Worth remembering: InAlMn2 has an ML-estimated phononic thermal conductivity of 5.9 W/(m K).
The ML-estimated lattice thermal conductivity of Ag0.01Bi1.88Sb0.12SSe2 is 0.79 W/(m K).
Q: What is the ML-estimated phonon thermal conductivity of NdB2Ir2?
A: 13.5 W/mK.